Approximate values from a learned model

At the ML-DFT-r2SCAN level, Mg2Cu on InGaP2(001) shows an interfacial energy of 0.03 J m⁻².
At the ML-DFT-r2SCAN level, a TiCu/Si(111) stack shows an interfacial energy of -0.38 J m⁻².
At the ML-DFT-r2SCAN level, a Mo8P5/Si(001) stack, with Bi segregated at the interface shows an interfacial energy of 1.38 J m⁻².
At the ML-DFT-r2SCAN level, a TaV2/ZnO(0001) stack shows an interfacial energy of -2.15 J m⁻².
At the ML-DFT-r2SCAN level, an Y5Si3/Ga2AsSb(001) stack shows an interfacial energy of -0.94 J m⁻².
At the ML-DFT-r2SCAN level, an YB12/InAlP2(001) stack shows an interfacial energy of 1.30 J m⁻².
At the ML-DFT-r2SCAN level, a PdZn/InAlAs2(110) stack shows an interfacial energy of 0.83 J m⁻².
According to ML-DFT-r2SCAN, a Nb3Ir/SiGe(110) stack has an interfacial energy of 0.61 J m⁻².